# A fitted model's guesses

Compound & Space group & System & Method & Remark & Result \\
\hline
single-layer ZrNCl/Ir (110) interface & - & - & ML-r²SCAN+rVV10 & - & rigid work of separation 0.64 J m-2 \\
Be$_3$Sb$_2$ & P$\bar{3}$m1, #164 & (01$\bar{1}$2) surface plane, from the bulk band edges & ML-HSE06 hybrid DFT & - & E$_{vac}$ − E$_{VBM}$ 4.48 eV \\
Nb$_3$Ga$_2$–4H-SiC (000$\bar{1}$) interface & - & - & ML-r²SCAN with HSE06 band edges & this method failed a lab check & n-type SBH 1.66 eV \\
ordered Sn$_{0.75}$Si$_{0.25}$S$_2$ & Pmma, #51 & (001) surface plane & ML-r²SCAN+rVV10 & - & surface energy σ 0.16 J m-2 \\
glassy (ZrO$_2$)$_{0.75}$(Al$_2$O$_3$)$_{0.113}$(Ta$_2$O$_5$)$_{0.094}$(Y$_2$O$_3$)$_{0.044}$ & - & - & ML-r2SCAN meta-GGA & a learned potential made the glass & static dielectric constant 20.3 \\
Au$_3$Ru on a-HfO$_2$ & - & - & ML-r2SCAN meta-GGA & a learned potential made the glass; this method failed a lab check & effective workfunction Φ$_{eff}$ 4.83 eV \\
Y$_4$BeIn$_4$SiGe & I4mm, #107 & - & ML-r2SCAN meta-GGA & - & formation energy per atom -0.59 eV per atom \\
Na$_2$GeMo$_3$O$_8$ & P6$_3$mc, #186 & (21$\bar{3}$0) surface plane, from the bulk band edges & ML-HSE06 hybrid DFT & - & E$_{vac}$ − E$_{VBM}$ 4.70 eV \\
Li (110)/Ba$_3$SiO$_5$ (112) interface & - & - & ML-r²SCAN+rVV10 with HSE06 band edges & this method failed a lab check & n-type SBH 1.94 eV \\
TlU$_2$O$_6$ & P$\bar{3}$1m, #162 & - & ML-HSE06 hybrid DFT & - & predicted VBM–CBM gap 2.55 eV \\
Ca$_2$YIrO$_6$ & P2$_1$/c, #14 & - & ML-r2SCAN meta-GGA & - & formation energy per atom -2.59 eV per atom \\
ordered BeSe$_{0.75}$S$_{0.25}$ & P6$_3$mc, #186 & - & ML-r²SCAN+rVV10 & - & lattice contribution to the thermal conductivity at 300 K (directional average, single isotope per element, r2SCAN + BTE) 77 W m-1 K-1 \\
BaB$_2$Se$_6$ (001)/Si (110) interface & - & - & ML-r²SCAN+rVV10 with HSE06 band edges & - & band offset VBM(film) − VBM(substrate) -0.72 eV \\
BaHI & P4/nmm, #129 & - & ML-HSE06 hybrid DFT & - & ε$_∞$ 4.11 \\
UCr$_5$P$_3$ & P2$_1$/m, #11 & (010) surface plane & ML-RPBE & - & RPBE E$_{ad}$(OH) -1.49 eV \\
LiCa$_3$(HSeO$_3$)$_6$(SeO$_3$)$_2$ & R$\bar{3}$, #148 & - & ML-HSE06 hybrid DFT & - & predicted VBM–CBM gap 0.77 eV \\
AgTaF$_6$ (001)/Sr$_2$NI (11$\bar{2}$0) interface & - & - & ML-r²SCAN+rVV10 with HSE06 band edges & - & band offset VBM(film) − VBM(substrate) -3.72 eV \\
a-Hf$_2$Y$_2$O$_7$ deposited on GaAs & - & - & ML-r²SCAN with hybrid band edges & a learned potential made the glass; this method failed a lab check & conduction-band offset ΔE$_c$ (insulator minus the semiconductor) 2.03 eV \\
MgLu2O4 & Fd-3m & - & ML-r2SCAN meta-GGA & - & ε$_s$ 12.7 \\
CdV$_2$O$_6$ & C2/m, #12 & Cs-on-O substitution & ML-r²SCAN with HSE06 band edges & further charges may be stable & donor level (1+/0) above E$_v$ 2.40 eV \\
Zr$_3$V$_3$N & Fd$\bar{3}$m, #227 & (100) surface plane & ML-DFT (PBEsol) & - & WF 3.51 eV \\
K$_2$S$_3$ & Aea2, #41 & - & ML-r2SCAN meta-GGA & - & ε$_∞$ (r2SCAN) 3.52 \\
Sc2PtAs2 & P63/mmc & (10-13) surface & ML-r2SCAN meta-GGA & - & surface energy σ 1.09 J m-2 \\
CaGe–AlP (001) interface & - & - & ML-r²SCAN with HSE06 band edges & this method failed a lab check & n-type SBH 0.38 eV \\
Y$_3$SrO$_6$ & P$\bar{1}$, #2 & (011) surface plane & ML-r²SCAN+U & - & E$_{vac}$ − E$_{VBM}$ 5.25 eV \\
SrAl2C2 & P-3m1 & - & ML-HSEsol & - & predicted VBM–CBM gap 1.22 eV \\
YBO$_2$Te & Cmc2$_1$, #36 & - & ML-r2SCAN meta-GGA & - & m$_e$* 1.01 m0 \\
Al0.0625Ga0.9375As/In0.4375Al0.5625As on GaAs(001) & - & - & ML-HSE06+SOC & this method failed a lab check & band offset CBM(second layer) − CBM(first layer) 0.15 eV \\
In0.9375Ga0.0625As/In0.5625Al0.4375As on In0.8125Al0.1875As(001) & - & - & ML-HSE06+SOC & this method failed a lab check & band offset CBM(second layer) − CBM(first layer) 0.57 eV \\
Ga$_2$SeTe homobilayer & - & - & ML-r²SCAN+rVV10 & this method failed a lab check & work of separation W$_{sep}$ 0.242 J m-2 \\
glassy (ZrO$_2$)$_{0.788}$(La$_2$O$_3$)$_{0.176}$(Ta$_2$O$_5$)$_{0.036}$ & - & - & ML-r²SCAN with HSE06's shift & a learned potential made the glass; this method failed a lab check & predicted Tauc band gap 5.12 eV \\
Hf on a-HfSiO$_4$, with 4.5 interfacial O atoms per nm² & - & - & ML-r2SCAN meta-GGA & a learned potential made the glass & unrelaxed work of adhesion 2.36 J m-2 \\